Estimates, from a fitted model

# ML-estimated thermal conductivity λ [W/(m K)]; ML-estimated enthalpy of formation [eV per atom]; ML-estimated incompressibility [gigapascals]; ML-estimated average atomic volume [Å³/atom]
zinc phosphide ZnP | 3.11, -0.30, 80, 17.5
Ge0.86Sn0.14Sb2Te4 | 0.69, -0.18, 33.7, 31
Sr3Al2P4 | 2.39, -1.1, 56, 25
BeGeSb2 | 21.5, 0.00, 61, 25
Cs4MnO3 | 0.84, -1.5, 27.7, 27
potassium zirconium arsenide KZrAs | 6.9, -0.8, 38.8, 27
K8GeSe6 | 0.90, -1.2, 19.1, 32
Ca1.004Cu0.0016Mg0.982Fe0.0093Mn0.003C2O6 [R-3] | 5.8, -2.4, 98, 10.6
Sr4LaB3O10 [Cm, monoclinic] | 1.49, -3.2, 87, 14.2
chromium iron sulfide CrFeS3 | 3.90, -0.71, 62, 17.5
Ba2GeTe2S2 [P21/m, monoclinic] | 0.91, -1.5, 30.2, 32
cesium europium bromide Cs3Eu2Br9 | 0.70, -2.1, 13.1, 38
scandium silver sulfide ScAgS2 [R-3m, rhombohedral] | 1.50, -1.4, 70, 19.8
MgSiSb2 | 10.3, -0.15, 51, 29
RhSi3 | 17.3, -0.15, 135, 14.5
Sr2ZrTeO6 | 1.65, -2.8, 112, 14.8
CsAg3Te0.02Se1.98 | 0.263, -0.53, 32.9, 26
Mg8Sn3Si0.6Ge0.4 [Fm-3m, cubic] | 3.04, -0.27, 45.3, 25
cesium manganese indium selenide Cs17MnIn3Se14 | 0.52, -1.3, 17.1, 40
rhenium bismuth sulfide Re2Bi4S13 | 2.16, -0.36, 40.1, 22
HoTaNi2Se6 | 1.28, -1.0, 57, 21
F3P | 1.72, -2.4, 5.1, 17.5
Ta-Ni-Sn compound TaNiSn | 10.8, -0.22, 154, 17.3
V5Si2P | 14.1, -0.72, 191, 13.0